Surrogate-model predictions for possibly hypothetical materials

According to ML-r2SCAN+rVV10, MgCu₂BaSb₂O (space group I4mm, no. 107) (remark: without LO-TO splitting) has a top optical phonon of 387 cm-1.